Approximate values from a learned model for materials that may not exist (not first-principles results):

Crystal  Space group  System  Method  Remark  Result
Au (111) deposited on MgSiN<sub>2</sub> (100)  -  -  ML-r2SCAN+rVV10 with HSE06 band edges  -  electron barrier 3.7 eV
amorphous Sb10Se71Te14S5  -  -  ML-r2SCAN+rVV10  a learned potential made the glass  Young's modulus 15 GPa
Cd<sub>3</sub>Al<sub>8</sub>Ca<sub>3</sub>Ge<sub>2</sub>O<sub>25</sub>  Fm-3m, #225  -  ML-DFT (r2SCAN)  -  static dielectric constant 12
non-crystalline Te<sub>0.57</sub>As<sub>0.3</sub>Ge<sub>0.13</sub>  -  -  ML-r2SCAN+rVV10  a learned potential made the glass  formation energy 0.1 eV/atom
intermetallic Sr<sub>4</sub>CuIn<sub>3</sub>  R-3m, #166  -  ML-DFT (r2SCAN)  -  plasma frequency 4.5 eV
Zr<sub>2</sub>TiC<sub>3</sub> (zirconium titanium carbide)  Fm-3m, #225  -  ML-DFT (r2SCAN)  -  phonon-limited resistivity at 300 K 19 μΩ cm
non-crystalline Nb<sub>0.75</sub>Ge<sub>0.09</sub>Ti<sub>0.08</sub>Mg<sub>0.08</sub>O<sub>2.29</sub>  -  -  ML-r2SCAN+rVV10  a learned potential made the glass  density 4.2 g/cm³
Y<sub>4</sub>SiSn<sub>2</sub>  Cmcm, #63  (011) surface plane  ML-r2SCAN+rVV10  -  surface energy 1.2 J/m2